Surrogate-model predictions

With surrogate r2SCAN+rVV10, we obtain for P63/mmc Zr(0001) on P21/m Ir4Si5(001) a work of separation of 3.95 J m-2.
Calculations on P63/mmc Ti (0001) grown on P-6m2 MoC (11-20) with surrogate r2SCAN+rVV10 yield a work of separation of 6.08 J m-2.
With surrogate r2SCAN+rVV10, we obtain for Fd-3m TiW(110) [bcc (110)] on P213 RuSi(100) (remark: this method failed a lab check: work of separation) a work of separation of 4.7 J m-2.
With surrogate r2SCAN+rVV10, we obtain for Pnma IrGe (011) grown on Pnma Ni2Si (101) a work of separation of 3.13 J m-2.
Calculations on R-3m PtCoO2(0001) on P6/mmm ThNi2(10-11) with surrogate r2SCAN+rVV10 yield a work of separation of 5.37 J m-2.
With surrogate r2SCAN+rVV10, we obtain for C2/m Ni3Sn4 (001) grown on Fm-3m HfN (100) a work of separation of 2.06 J m-2.
Calculations on Fm-3m GeTe (111) grown on I4/mmm OsAl2 (101) with surrogate r2SCAN+rVV10 yield a work of separation of 2.03 J m-2.
With surrogate r2SCAN+rVV10, we obtain for P63mc PbI2 (0001) grown on P-4m2 AlInAs2 (100) [zincblende (110)] a work of separation of 0.2 J m-2.
With surrogate r2SCAN+rVV10, we obtain for Pm-3m Cu3Au (110) grown on Ibam Ba2ZnBi2 (110) (remark: this method failed a lab check: work of separation) a work of separation of 1.28 J m-2.
Calculations on Im-3m Ta (111) grown on Pm-3m CoGa (111) with surrogate r2SCAN+rVV10 yield a work of separation of 5.08 J m-2.
Calculations on Im-3m V (111) grown on Cmcm HfSi2 (021) with surrogate r2SCAN+rVV10 yield a work of separation of 4.75 J m-2.
Calculations on F-43m AlAs(110) on Fm-3m NaI(110) with surrogate r2SCAN+rVV10 yield a work of separation of 0.26 J m-2.
With surrogate r2SCAN+rVV10, we obtain for Sr (111) on a rock salt-structured TiC (001) substrate (remark: this method has passed no lab check, and failed one on pairs that react) a work of separation of 1.4 J m-2.
With surrogate r2SCAN+rVV10, we obtain for Pm-3m LaZn (110) grown on P3121 BeF2 (10-11) (remark: this method failed a lab check: work of separation) a work of separation of 1.01 J m-2.
With surrogate r2SCAN+rVV10, we obtain for Pbcn W2C (010) grown on I-42d AgInS2 (101) (remark: this method failed a lab check: work of separation) a work of separation of 2.6 J m-2.
With surrogate r2SCAN+rVV10, we obtain for Im-3m W(110) on I-4 Zr3Te(110) a work of separation of 4.59 J m-2.
Calculations on Pm-3n W (100) grown on Cmcm TaB (010) with surrogate r2SCAN+rVV10 yield a work of separation of 6.54 J m-2.
With surrogate r2SCAN+rVV10, we obtain for Im-3m Cs (100) grown on Fd-3m PrMg2 (100) a work of separation of 0.62 J m-2.
Calculations on I4/m Nb5Te4 (110) grown on I4/mcm Fe2B (001) with surrogate r2SCAN+rVV10 yield a work of separation of 2.03 J m-2.
With surrogate r2SCAN+rVV10, we obtain for P63mc PbI2(0001) on F-43m AlP(111)B a work of separation of 0.21 J m-2.
With surrogate r2SCAN+rVV10, we obtain for P4/mmm NbIr (101) grown on Cm ScAl3N4 (010) [wurtzite (11-20)] (remark: this method failed a lab check: work of separation) a work of separation of 2.68 J m-2.
With surrogate r2SCAN+rVV10, we obtain for P42/n Hf3Ge (100) grown on Pna21 CdP2 (100) (remark: this method failed a lab check: work of separation) a work of separation of 2.33 J m-2.
Calculations on I-42d AgAlSe2(101) on Pca21 PtGeSe(010) with surrogate r2SCAN+rVV10 yield a work of separation of 0.63 J m-2.
With surrogate r2SCAN+rVV10, we obtain for R-3m Cs2O (0001) grown on I4/mmm Ba2ZrO4 (110) a work of separation of 0.28 J m-2.